Cu$_{2}$K$_{4}$O$_{3}$ [C2/c] by ML-r2SCAN+U => m$_{h}$ 14.3 m0
CrPt9Al2 [P4/mmm] by ML-r2SCAN => bare plasma frequency ω$_{pl}$ 3.80 eV
I4$_{1}$/amd TbPO$_{4}$(100)/Pnnm RuSb$_{2}$(010) interface, coincidence cell 2 by ML-r2SCAN+rVV10 with HSE06 band edges (remark: 4f levels left out) => VBM of TbPO$_{4}$ relative to RuSb$_{2}$ -3.60 eV
Ge$_{2}$OF$_{2}$ [C2/m] by ML-HSE06 => estimated VBM–CBM gap 4.01 eV
TaIr on 6H-SiC(000-1) by ML-r2SCAN with HSE06 band edges (remark: this method failed a lab check) => electron Schottky barrier 0.87 eV
Ge0.96875Sn0.03125/In0.1875Ga0.8125As on GaAs(001) by ML-HSE06 + spin-orbit coupling (remark: this method failed a lab check) => VBM of Ge$_{0.96875}$Sn$_{0.03125}$ relative to In$_{0.1875}$Ga$_{0.8125}$As 0.55 eV
ScSn$_{2}$ in contact with CdS(10-10) by ML-r2SCAN => γ$_{int}$ -0.82 J m-2
Ta$_{2}$Ti$_{3}$Sr$_{2}$K$_{2}$Rb$_{2}$O$_{14}$Cl$_{2}$(010) surface [Fmm2] by ML-r2SCAN+rVV10 => γ$_{surf}$ 0.22 J m-2
SrBi2As2O7 [Cmc21] by ML-r2SCAN => B$_{0}$ 36.7 GPa
bilayer of TiSe$_{2}$ by ML-r2SCAN+rVV10 (remark: this method failed a lab check) => interlayer separation energy 0.329 J m-2
R-3m PdCoO$_{2}$(01-12) contact to Ia-3 Sc$_{2}$O$_{3}$(110) by ML-r2SCAN+rVV10 with HSE06 band edges (remark: this method failed a lab check) => electron Schottky barrier 2.99 eV
PS [P2$_{1}$/c] by ML-r2SCAN+rVV10 => B$_{0}$ 11.7 GPa
Sr2Bi2O2Se3 [C2/m], Bi and Sr on each other's sites, charge: 0 by ML-r2SCAN => close anti-site pair energy 0.60 eV
amorphous Te$_{0.34}$Ge$_{0.3}$Se$_{0.29}$In$_{0.07}$ by ML-r2SCAN (remark: a learned potential made the glass) => static k value 19.5
PdAl$_{2}$O$_{5}$ [C2/c] by ML-r2SCAN+U => effective mass of electrons 1.54 m0
AlAuTeS [Cc], calculated at 300 K by ML-r2SCAN => isotopically pure κ$_{ph}$ 0.84 W/(m K)